Calculated results with some random noise added

Q: What does approximate DFT-HSE06 give for a complex of Hf-site La and Hf-site Si in monoclinic hafnium oxide (P21/c) (remark: the host may rearrange around La_Hf–Si_Hf(+2))?
A: The trap depth Ec − Et (+2/0) is 5.34 eV.

Q: What does approximate DFT-HSE06 give for a complex of O-site F and a vacancy on the Si sublattice in low quartz (silica)?
A: The trap depth Ec − Et (0/-1) is 4.19 eV.